In₂AsP(001) covered by MnSi
functional: ML-r²SCAN
interfacial energy γ: 1.93 J/m^2

Au2Bi on AlGaAs2(110)
functional: ML-r²SCAN
interfacial energy γ: 0.55 J/m^2

Ge(100) covered by Mo₃S₄
functional: ML-r²SCAN
interfacial energy γ: 0.73 J/m^2

Cd₂SeTe(001) covered by Ta₂B
functional: ML-r²SCAN
interfacial energy γ: 1.18 J/m^2

Ga₂AsP(001) covered by MoAl₅
functional: ML-r²SCAN
interfacial energy γ: 1.04 J/m^2

Ga₂AsP(110) covered by GdSi
functional: ML-r²SCAN
interfacial energy γ: -0.50 J/m^2

Ge(111) covered by LaS
functional: ML-r²SCAN
interfacial energy γ: 0.56 J/m^2

GaN(0001) covered by ScRu
functional: ML-r²SCAN
interfacial energy γ: 0.83 J/m^2

Si(110) covered by IrGa, with N segregated at the interface
functional: ML-r²SCAN
interfacial energy γ: -0.35 J/m^2

BAs(110) covered by Mo
functional: ML-r²SCAN
interfacial energy γ: 1.55 J/m^2

Ge(100) covered by AuSn
functional: ML-r²SCAN
interfacial energy γ: 0.66 J/m^2

Ga₂AsSb(001) covered by CrP₂
functional: ML-r²SCAN
interfacial energy γ: 1.25 J/m^2

SrVO3 on GaN(10-10)
functional: ML-r²SCAN
interfacial energy γ: 0.68 J/m^2

Si(111) covered by NiSb, with O segregated at the interface
functional: ML-r²SCAN
interfacial energy γ: -0.63 J/m^2

VPt2 on ZnTe(001)
functional: ML-r²SCAN
interfacial energy γ: 1.15 J/m^2

InAlAs₂(110) covered by Ti
functional: ML-r²SCAN
interfacial energy γ: -0.73 J/m^2

3C-SiC(100) covered by NiSi₂
functional: ML-r²SCAN
interfacial energy γ: 1.55 J/m^2

InAs(110) covered by Y₅Sn₃
functional: ML-r²SCAN
interfacial energy γ: -1.15 J/m^2

AlGaAs₂(001) covered by ScSe
functional: ML-r²SCAN
interfacial energy γ: 0.07 J/m^2

AlN(0001̄) covered by RuAl
functional: ML-r²SCAN
interfacial energy γ: 2.61 J/m^2

VPd2 on ZnS(110)
functional: ML-r²SCAN
interfacial energy γ: 0.95 J/m^2

3C-SiC(100) covered by PtZn
functional: ML-r²SCAN
interfacial energy γ: 1.05 J/m^2

AlAs(110) covered by W
functional: ML-r²SCAN
interfacial energy γ: 2.07 J/m^2

ZnSe(001) covered by NbPt₂
functional: ML-r²SCAN
interfacial energy γ: 1.40 J/m^2